# A fitted model's guesses for possibly hypothetical materials

Calculations on AlLaMgY (space group F4̄3m) with ML-DFT (r2SCAN) yield a states at the Fermi level of 0.67 per eV per atom.

Calculations on In0.9375Ga0.0625As/In0.9375Al0.0625As0.625P0.375 on InAs(001) with ML-HSE06 with spin–orbit coupling yield an estimated first layer's gap of 0.27 eV.

Calculations on AgBa₃S₆U (space group R3̄c) with ML-r2SCAN+rVV10 shifted to the HSE06 gap yield a birefringence at long wavelengths of 0.06.

Calculations on Ga₅TbV (space group P4/mmm) with ML-DFT (r2SCAN) yield a wavelength (dip in reflectance) of 557 nm.